Estimates from a network trained on simulations for real and hypothetical materials (not calculations).

ML-DFT (r2SCAN) run on AlAsNd (10-10) surface (#194) finished: work function φ = 3.64 eV
ML-DFT (r2SCAN) run on Ga9Ho3Pd2 (110) surface (#71) finished: work function φ = 4.06 eV